Estimates, from a fitted model

For each compound: ML-estimated room-temperature thermal conductivity [W/(m K)]; ML-estimated volume per atom [Å³ per atom]; ML-estimated formation enthalpy [eV/at.]; ML-estimated Debye temperature Θ_D [K]; ML-estimated shear modulus [GPa]
LiSnSb | 6.6 25 -0.32 210 18.0
monoclinic C2 O7 Y2 (C2/m, #12) | 3.12 11.5 -2.81 500 52
Bi1 Cl2 I1 Se1 | 0.456 32 -0.60 130 9.0
Cs6Te2Sb3 | 0.478 49 -0.78 100 5.7
tetragonal BiBr0.67Cl0.33O (P4/nmm, #129) | 0.94 20 -1.27 180 25.3
TiNiO | 4.99 10.8 -1.74 490 81
K4 O17 W5 | 1.94 14.9 -2.28 290 30.3
Hg0.4Zn0.6Te | 1.14 30 -0.40 180 19.3